Calculated results with some random noise added

bulk 2H-molybdenum disulphide in P6₃/mmc, Cu diffusing interstitially, 1+ charge state; approximate r2SCAN; migration energy in the (0 0 1) plane 0.91 eV
InP (indium(III) phosphide), Sb diffusing interstitially, 1+ charge state; approximate r2SCAN; E_mig for 3D diffusion 0.71 eV